Estimates for ideal, clean interfaces

SiO2(100) (P41212) on top of rhombohedral RbLuO2(10-14) by ML-r2SCAN+rVV10 -> work of interfacial separation 1.96 J/m2
L21 Co2MnGe(110) on top of tetragonal FeNi(100) by ML-r2SCAN+rVV10 -> work of interfacial separation 4.43 J/m2
hexagonal Be(0001) on top of cubic CoSi2(111) by ML-r2SCAN+rVV10 -> work of interfacial separation 2.79 J/m2
B-terminated aluminium diboride-structured MgB2(0001)/Ti(0001) interface by ML-r2SCAN+rVV10 (remark: this method has passed no lab check, and failed one on pairs that react) -> work of separation (WoS) 8.05 J/m2
Im-3m Na(110) on Pm-3m LaPd3(100) by ML-r2SCAN+rVV10 -> work of interfacial separation 1.69 J/m2
fcc Pd(110) on top of cubic InAs(110) by ML-r2SCAN+rVV10 (remark: this method failed a lab check: work of separation) -> work of interfacial separation 2.63 J/m2
zinc-blende ZnTe(100) on top of scheelite-type SrZnF4(001) by ML-r2SCAN+rVV10 -> work of interfacial separation 0.35 J/m2
cubic VN(100) on top of monoclinic AlNbO4(001) by ML-r2SCAN+rVV10 (remark: this method failed a lab check: work of separation) -> work of interfacial separation 0.96 J/m2
L10 NbIr(100) on top of tetragonal YSi2(103) by ML-r2SCAN+rVV10 -> work of interfacial separation 4.28 J/m2
hexagonal Ti2AlC(0001) on top of tetragonal SrMoO4(101) by ML-r2SCAN+rVV10 (remark: this method failed a lab check: work of separation) -> work of interfacial separation 2.21 J/m2
trigonal Ag2F(10-10) on top of tetragonal Nb4N5(100) by ML-r2SCAN+rVV10 -> work of interfacial separation 2.45 J/m2
CrB-structured YSi(010)/Pt3Sn(111) interface by ML-r2SCAN+rVV10 (remark: this method has passed no lab check, and failed one on pairs that react) -> work of separation (WoS) 2.93 J/m2